# A fitted model's guesses for real and hypothetical materials (not calculations)

a-ZrO2 with an AuTi overlayer, with 7 O/nm² at the interface by ML-DFT-r2SCAN (remark: a learned potential made the glass) -> ideal work of separation with unrelaxed surfaces 3.94 J m-2